C12H12N6O4 (space group P-1, no. 2), at 300 kelvin by ML-r2SCAN+rVV10 -> τ_median of heat-conducting phonons 4.3 ps
C20H20N4O6S2 (space group P-1, no. 2) by ML-r2SCAN+rVV10 -> predicted smallest direct gap 2.58 eV